Estimates from a network trained on simulations (not calculations)

ML-RPBE predicts that the (010) surface of Ga3CuO6 (Cm, no. 8) has an energy of hydrogen adsorption with the revised Perdew–Burke–Ernzerhof (RPBE) functional of -2.03 eV. ML-r2SCAN+rVV10 predicts that a Pt3Sn (111) coating on TiAl-ended Ti3AlN (111) (remark: this method failed a lab check) has a work of interfacial separation per unit area of 4.80 J/m². ML-r2SCAN predicts that melt-quenched amorphous silicon strontium oxynitride (Si0.91Sr0.09O1.461N0.299) (remark: a learned potential made the glass) has a predicted band gap (tail states included) of 3.71 eV. ML-r2SCAN+rVV10 predicts that melt-quenched amorphous Ge0.41Si0.41Te0.18 (remark: a learned potential made the glass) has an E-modulus of 70 GPa. ML-r2SCAN with HSE06 band edges predicts that a Se interstitial in Mg5Se4S (Immm, no. 71) (at the allowed chemical potentials that minimize its formation energy) (remark: further charges may be stable) has a defect formation energy at mid-gap of 2.26 eV. ML-HSE06 + SOC predicts that the junction between Ga0.875In0.125As and In0.5Al0.5As0.625P0.375, strained to In0.125Ga0.875P (001) (remark: this method failed a lab check) has a hole barrier from In0.125Ga0.875As into In0.5Al0.5As0.625P0.375 of 0.39 eV. ML-r2SCAN+rVV10 predicts that Tl(0001) on Ru-ended RuSi(111) (caesium chloride structure) (remark: this method failed a lab check) has a work of interfacial separation per unit area of 1.64 J/m². ML-r2SCAN gives amorphous Si12Se76As12 (remark: a learned potential made the glass) an εs of 7.8.